Bi₃InO₆ (space group P3̄m1, #164) by ML-r²SCAN → static permittivity 42.0
AgFeP₂O₇ (space group P2₁/c, #14) by ML-r2SCAN+U and HSE06 → static permittivity 9.9
TlAlO₃ (space group R3̄c, #167) by ML-HSE → static permittivity 21.1
Ca₂NiF₆ (space group P3̄, #147) by ML-r2SCAN+U, with HSE06's ε∞ → static permittivity 9.2
K₂SeS₂ (space group Cmc2₁, #36) by ML-r2SCAN and r2SCAN+rVV10 → static permittivity 7.6
Zn2Al2O5 (space group Pmc21) by ML-r²SCAN → static permittivity 8.9
Cr₂TiO₅ (space group C2/c, #15) by ML-r2SCAN+U and HSE06 → static permittivity 21.3
Ba₆InCr(GaO₃)₆ (space group R3̄, #148) by ML-r2SCAN+U and HSE06 → static permittivity 12.5
In2SiO5 (space group Pnnm) by ML-HSE → static permittivity 7.5
Ba3SrSb2O9 (space group P3) by ML-r²SCAN → static permittivity 19.7
AuAsF₆ (space group C2/c, #15) by ML-r2SCAN0 → static permittivity 4.36
LaWO₄Cl (space group Pnma, #62) by ML-r²SCAN → static permittivity 14.9
GeSi7O16 (space group P3121) by ML-HSE → static permittivity 4.65
CdSnP14 (space group P4/mbm) by ML-HSEsol → static permittivity 12.7
BaCrHfO6 (space group C2) by ML-r2SCAN and HSE06 → static permittivity 17.4
Al₂VO₄ (space group Pmmn, #59) by ML-r2SCAN+U and HSE06 → static permittivity 8.7
BaLaFe3O7 (space group Cmm2) by ML-r2SCAN+U and HSE06 → static permittivity 16.1
La₂MoGeO₈ (space group I4̄, #82) by ML-r²SCAN → static permittivity 17.0
yttrium scandate (space group Pcca, #54) by ML-PBE0 → static permittivity 14.6
SiN₂S₂O₈F₆ (space group C2/m, #12) by ML-r2SCANh → static permittivity 4.03
K2Sn(VO3)6 (space group R-3) by ML-r²SCAN → static permittivity 10.9
Fe(H₂VO₄)₂·2H₂O (space group P2₁/c, #14) by ML-r2SCAN+U+rVV10 and HSE06 → static permittivity 7.2
Ruddlesden–Popper Ba₃Zr₂O₇ by ML-r²SCAN → static permittivity 41.1
Ba₂Mg₂SbAsO (space group I4mm, #107) by ML-r2SCAN and r2SCAN+rVV10 → static permittivity 17.8
KLa5V2O13 (space group C2/m) by ML-r2SCAN and r2SCAN+rVV10 → static permittivity 15.6
Cs₃K₂CeF₉ (space group P3̄m1, #164) by ML-r²SCAN → static permittivity 7.7
portlandite slaked lime by ML-r2SCAN and r2SCAN+rVV10 → static permittivity 7.6
Sn₄O₉ (space group R3̄, #148) by ML-r2SCAN and r2SCAN+rVV10 → static permittivity 11.8
AuBO3 (space group R-3c) by ML-PBE0 → static permittivity 9.3
BaIn₂SiS₆ (space group P1, #1) by ML-r2SCANh → static permittivity 13.6
Li₂CuTaSe₂S₂ (space group Cmm2, #35) by ML-HSE → static permittivity 4.69
aluminium vanadate (space group Cmm2, #35) by ML-r2SCAN and r2SCAN+rVV10 → static permittivity 24.7